Machine-learning estimates, not calculations

* tungstenite (tungsten(IV) sulfide) in P63/mmc, Lu_W–Cl_S complex: ML-predicted HSE06 E_bind for neutral pair from neutral constituents (positive means attraction) 2.02 eV
* Si (elemental silicon), N_i–Cr_i complex: ML-HSE06 E_bind for EF at the VBM (positive means attraction) 0.96 eV
* GaN (gallium mononitride), vanadium interstitial adjacent to a H interstitial: ML-estimated HSE06 E_bind for (H_i–vanadium_i)^{0} from H_i^{-1} + vanadium_i^{+1} (positive means attraction) 1.6 eV
* InGaZnO4 (indium gallium zinc oxide) in P2/m, Cd_Zn–Al_Ga complex, ordered alloy structure: ML-HSE06 E_bind for (Al_Ga–Cd_Zn)^{+1} from Al_Ga^{0} + Cd_Zn^{+1} (positive means attraction) 0.05 eV